Surrogate-model predictions

Within estimated HSE06 hybrid DFT, Lu on Hf's site next to Sn on Hf's site in HfO2 in Pca21 (remark: shallow levels aren't counted) is found to have a transition level above valence band (-1/-3) of 4.79 eV.